Estimated by a model fitted to DFT

Aea2 Si2CN4(100)/P3221 SiO2(10-11)
functional: surrogate r2SCAN+rVV10
ideal work of separation: 3.23 J/m²

Ce(001)/Sr-terminated SrMoO3(001) (cubic perovskite type) interface
functional: surrogate r2SCAN+rVV10
remark: this method has passed no lab check, and failed one on pairs that react
ideal work of separation: 1.38 J/m²

Pm-3n Nb3Te(100)/I4/mmm Ca4Sb2O(001)
functional: surrogate r2SCAN+rVV10
remark: this method failed a lab check: work of separation
ideal work of separation: 1.31 J/m²

P63/mmc Hf(10-10) on R-3m NaLuS2(0001)
functional: surrogate r2SCAN+rVV10
remark: this method failed a lab check: work of separation
ideal work of separation: 0.81 J/m²

Pt(111) on WB(112) (α-MoB structure)
functional: surrogate r2SCAN+rVV10
remark: this method has passed no lab check, and failed one on pairs that react
ideal work of separation: 4.35 J/m²

I-42m V3S(110) on Im-3m Na(100)
functional: surrogate r2SCAN+rVV10
ideal work of separation: 0.95 J/m²

R-3m Pt2Te3(0001)/Fm-3m CaS(100)
functional: surrogate r2SCAN+rVV10
remark: this method failed a lab check: work of separation
ideal work of separation: 0.33 J/m²

C2/c LaNbO4(010)/P2/c GdTaO4(001)
functional: surrogate r2SCAN+rVV10
ideal work of separation: 2.23 J/m²

P-6m2 WC(11-20)/R-3m Bi2Te3(0001)
functional: surrogate r2SCAN+rVV10
remark: this method failed a lab check: work of separation
ideal work of separation: 1.28 J/m²

Fm-3m KF(100)/I-4 ZnGa2Se4(100)
functional: surrogate r2SCAN+rVV10
ideal work of separation: 0.19 J/m²

P-3m1 Er2O2Se(0001)/P41212 SiO2(001)
functional: surrogate r2SCAN+rVV10
ideal work of separation: 2.04 J/m²

R32 Ni3Se2(10-11)/Pm-3m LaPd3(100)
functional: surrogate r2SCAN+rVV10
ideal work of separation: 2.17 J/m²

Al(001)/Pd2Si(10−11) (Fe2P type) interface
functional: surrogate r2SCAN+rVV10
remark: this method has passed no lab check, and failed one on pairs that react
ideal work of separation: 2.78 J/m²

P4/mbm V3B2(100) on P63mc CdSe(10-10)
functional: surrogate r2SCAN+rVV10
remark: this method failed a lab check: work of separation
ideal work of separation: 2.03 J/m²

R-3m HgIn(11-20)/P-3m1 MgCl2(0001)
functional: surrogate r2SCAN+rVV10
remark: this method failed a lab check: work of separation
ideal work of separation: 0.2 J/m²

Pm-3m Ti3AlN(100) on Fm-3m BaSe(100)
functional: surrogate r2SCAN+rVV10
remark: this method failed a lab check: work of separation
ideal work of separation: 0.79 J/m²

P63/mmc Ti2AlN(0001)/Immm Li2PdO2(011)
functional: surrogate r2SCAN+rVV10
remark: this method failed a lab check: work of separation
ideal work of separation: 5.13 J/m²

P-6m2 WC(10-10)/Fm-3m LaP(100)
functional: surrogate r2SCAN+rVV10
remark: this method failed a lab check: work of separation
ideal work of separation: 1.77 J/m²

I-42d AgAlSe2(101) on P42/mnm TiO2(110)
functional: surrogate r2SCAN+rVV10
ideal work of separation: 0.98 J/m²

Pm-3m HoTl(100)/C2/m Hf2Te(001)
functional: surrogate r2SCAN+rVV10
ideal work of separation: 1.86 J/m²

I41/amd BaCu2O2(001)/R-3m NaYS2(10-14)
functional: surrogate r2SCAN+rVV10
ideal work of separation: 1.53 J/m²

P6/mmm YCu5(10-10)/R-3m Sr2NBr(0001)
functional: surrogate r2SCAN+rVV10
remark: this method failed a lab check: work of separation
ideal work of separation: 0.65 J/m²

Fd-3m YPt2(111) on P-31m Ta2N(0001)
functional: surrogate r2SCAN+rVV10
ideal work of separation: 5.33 J/m²

Fm-3m LaMg3(100)/Fm-3m BaSe(100)
functional: surrogate r2SCAN+rVV10
remark: this method failed a lab check: work of separation
ideal work of separation: 0.65 J/m²